Surrogate-model predictions

Within ML-predicted DFT-HSE06, migration of the scandium interstitial in monoclinic ZrO₂ (triply positive) is found to have a migration barrier of 2.18 eV. A pair made of a copper interstitial defect and a substitutional cadmium impurity at the aluminum site in alpha-Al₂O₃ [R3̄c] was studied in ML-predicted DFT-HSE06, where its association energy (neutral pair from neutral constituents, positive = bound) equals 7.38 eV. Sc on Al's site next to Si on N's site in wurtzite AlN [P63mc] was studied in ML-estimated DFT-HSE06 (remark: shallow levels aren't counted), where its (0/−) defect level above the top of the valence band equals 2.74 eV. Within estimated DFT-HSE06, a pair made of a substitutional selenium impurity at the oxygen site and a substitutional rhenium impurity at the hafnium site in m-HfO₂ (remark: shallow levels aren't counted) is found to have a (3+/2+) defect level above the top of the valence band of 2 eV. Within ML-predicted DFT-HSE06, a pair made of a cobalt interstitial defect and a carbon interstitial defect in zinc-blende AlAs [F4̄3m] is found to have an association energy (Cᵢ⁰ + Coᵢ⁺ → (Cᵢ-Coᵢ)⁺, positive = bound) of 0.64 eV. Within ML-DFT-HSE06, Li on In's site next to a vacancy of As in CuAu-I ordered InGaAs2 [P-4m2] (an ordered alloy) is found to have an association energy (neutral pair from neutral constituents, positive = bound) of 1.46 eV. Within ML-DFT-HSE06, a pair made of a substitutional tin impurity at the silicon site and a substitutional arsenic impurity at the oxygen site in low quartz (SiO₂) (remark: shallow levels aren't counted) is found to have a (4+/3+) defect level above the top of the valence band of 0.56 eV. Within ML-estimated DFT-r2SCAN, migration of the tin interstitial in bixbyite Sc₂O₃ (net charge 0) is found to have a migration barrier of 1.2 eV. Within ML-predicted DFT-HSE06, Cl on C's site next to interstitial K in 3C-SiC [F-43m] is found to have an association energy (EF at the CBM, positive = bound) of 0.31 eV. Bi migration by the interstitial mechanism in La2O3 [P-3m1] (hexagonal, charge +1) was studied in surrogate DFT-r2SCAN, where its migration barrier equals 0.8 eV. Within surrogate DFT-r2SCAN, migration of the indium interstitial in rhombohedral LiTaO₃ (singly positive) is found to have a migration barrier of 1.21 eV. Within estimated DFT-HSE06, a pair made of a substitutional scandium impurity at the silicon site and a substitutional silver impurity at the zirconium site in zircon (ZrSiO₄) (remark: shallow levels aren't counted) is found to have a (2−/3−) defect level above the top of the valence band of 2.16 eV. C on Ga's site next to F on N's site in wurtzite GaN [P63mc] was studied in ML-estimated DFT-HSE06, where its association energy (C(Ga)⁺ + F(N)⁰ → (C(Ga)-F(N))⁺, positive = bound) equals 2.09 eV. A pair made of a nickel interstitial defect and a lithium interstitial defect in beta-Ga₂O₃ [C2/m] was studied in estimated DFT-HSE06, where its association energy (neutral pair from neutral constituents, positive = bound) equals 0.19 eV. A pair made of a substitutional zirconium impurity at the silicon site and a substitutional iron impurity at the silicon site in beta-Si₃N₄ [P6₃/m] was studied in estimated DFT-HSE06 (remark: shallow levels aren't counted), where its (0/−) defect level above the top of the valence band equals 1.28 eV. A pair made of a substitutional zirconium impurity at the magnesium site and a substitutional lanthanum impurity at the magnesium site in periclase (MgO) was studied in ML-estimated DFT-HSE06, where its association energy (neutral pair from neutral constituents, positive = bound) equals 0.62 eV. A pair made of a substitutional zinc impurity and a substitutional fluorine impurity in Si-I was studied in ML-predicted DFT-HSE06, where its association energy (F(Si)²⁺ + Zn(Si)⁻ → (F(Si)-Zn(Si))⁺, positive = bound) equals 3.26 eV. A pair made of a substitutional phosphorus impurity at the yttrium site and a substitutional sodium impurity at the yttrium site in cubic Y₂O₃ [Ia3̄] was studied in estimated DFT-HSE06, where its association energy (Na(Y)⁰ + P(Y)²⁺ → (Na(Y)-P(Y))²⁺, positive = bound) equals 0.99 eV. Within surrogate DFT-HSE06, Ga on Si's site next to O on Si's site in zinc-blende SiGe [F-43m] (an ordered alloy) (remark: shallow levels aren't counted) is found to have a (0/−) defect level above the top of the valence band of 0.65 eV. Migration of the K(C)–Vac(C) pair in diamond-cubic C (doubly negative) was studied in ML-DFT-HSE06, where its migration barrier equals 8.19 eV. A pair made of a nitrogen-on-silicon antisite and a substitutional arsenic impurity at the nitrogen site in sinoite (Si₂N₂O) was studied in estimated DFT-HSE06, where its association energy (neutral pair from neutral constituents, positive = bound) equals 2.29 eV. A pair made of a copper interstitial defect and a substitutional silver impurity at the boron site in h-BN was studied in ML-predicted DFT-HSE06, where its association energy (Ag(B)⁻ + Cuᵢ⁺ → (Ag(B)-Cuᵢ)⁰, positive = bound) equals 2.93 eV. A pair made of a phosphorus vacancy defect and a phosphorus vacancy defect in zinc-blende GaP was studied in ML-DFT-HSE06, where its association energy (EF at the VBM, positive = bound) equals -0.47 eV. Within ML-predicted DFT-r2SCAN, C migration by the interstitial mechanism in GeO2 [P42/mnm] (rutile, charge 0) is found to have a migration barrier of 1.8 eV.